Machine-learning estimates, not calculations

crystal, symmetry, case, functional, result
4H-SiC, -, P substituting for C paired with the Au-on-C substitution at nearest-neighbour distance, surrogate HSE06, binding energy (attraction positive) for Au_C(0) + P_C(+1) → Au_C–P_C(+1) 0.19 eV
wurtzite GaN, P63mc, P replacing a N atom beside a Nb atom occupying a Ga site, ML-predicted HSE06, neutral-state association energy 0.34 eV
monoclinic HfO2, P21/c, B on Hf's site next to Mg on Hf's site, surrogate HSE06, neutral-state association energy 1.37 eV
bixbyite In2O3, -, N on O's site next to Sr on In's site, ML-HSE06, fixed-charge binding energy for N_O(0) + Sr_In(-1) → N_O–Sr_In(-1) -0.17 eV